Properties predicted by machine learning for materials that may not exist (not calculations)

With ML-DFT-r2SCAN, we obtain for the interface between Pd3Sn and AlN(10-10) an areal energy density of the interface of 2.27 J m⁻².
Calculations on the Ta(110)/LaAlO3(10−10) (rhombohedral perovskite structure) interface with ML-r²SCAN+rVV10 (remark: this method failed a lab check) yield an interfacial cleavage energy of 1.84 J m⁻².
With an ML model of the study of a defect (r²SCAN, against HSE06's band edges, with one trapped carrier's self-interaction removed), we obtain for Na incorporated on the Sr sublattice in O6RhSr2Ta [P2_1/c] (remark: further charges may be stable) a mid-gap defect formation energy in the most favourable chemical-potential limit of 0.05 eV.
Calculations on a neutral Si vacancy in Tm3CoSi3 [C2/m] (Si-rich) with ML-DFT-r2SCAN yield an E_f of 2.76 eV.
Calculations on amorphous Si75Li10La10Ca5 oxide with ML-r²SCAN+rVV10 (remark: a learned potential made the glass) yield an energy of formation from the elements of -3.05 eV per atom.
With ML-RPBE, we obtain for a Nb2NiZn(101) slab [P4/mmm] a DFT-RPBE adsorption energy E_ads of O of -2.01 eV.
With ML-r²SCAN+rVV10, we obtain for Au2HfS3 [R-3m] a shear modulus of 15.3 GPa.
With ML-DFT-r2SCAN, we obtain for CCr2Mo [Cmcm] a mean linear CTE at 300 K of 5.7 ppm/K.
With ML-DFT-r2SCAN, we obtain for the (103) surface of CaMg6Cu6 [Immm] a γ_surf of 1.03 J m⁻².
With an ML model of a dielectric-dependent hybrid + SOC, we obtain for β-Al1.25In0.25Ga0.5O3/β-(In0.25Ga0.75)2O3 on β-Al1.5In0.25Ga0.25O3(010) (remark: this method failed a lab check) a ΔE_v (first layer relative to the second layer) of -0.24 eV.
With ML-DFT-HSE06, we obtain for Be2AsN3 [Imm2] an E_form of -0.60 eV per atom.
Calculations on an Al2Si2U(10-11) slab [P-3m1] with ML-DFT-r2SCAN yield a γ_surf of 1.06 J m⁻².
Calculations on an isolated Ag impurity in Co [Fm-3m] with ML-DFT-r2SCAN yield a solution energy referenced to the solute's elemental chemical potential of 1.72 eV.
With ML-HSE06 + SOC, we obtain for In0.1875Al0.8125As0.9375Sb0.0625/GaAs0.5Sb0.5 on InP(001) (remark: this method failed a lab check) a ΔE_v (first layer relative to the second layer) of -0.68 eV.
Calculations on NaTa6TlZn2 [P1] with ML-DFT-r2SCAN yield a mean linear CTE at 300 K of 11.2 ppm/K.
With ML-DFT-r2SCAN, we obtain for the interface between RhTe2 and BeTe(110) an areal energy density of the interface of 0.81 J m⁻².